RbTlSnS₃ (C2/m) by ML-r2SCAN+rVV10 -> predicted band-gap energy 2.03 eV
Zn₃TeSe₂ (Cc), tellurium self-interstitial by ML-r2SCAN+rVV10 with HSE06 band edges (remark: further charges may be stable) -> (0/+) donor level above the valence band 0.57 eV
hexagonal Co(0001)/hexagonal Pd₂Ge(101̄0) by ML-r2SCAN+rVV10 (remark: this method failed a lab check) -> work of separation W_sep 3.38 J m-2
ZrTaNb₄ (Pbam), (100) facet by ML-r²SCAN -> surface energy γ 2.20 J m-2